Rough figures, taken from calculations and perturbed at random

alpha-aluminium oxide [R-3c], germanium–calcium complex (Ge<sub>Al</sub>–Ca<sub>Al</sub>) by approximate HSE06 hybrid DFT => ε(0/+1) − E<sub>v</sub> 1.07 eV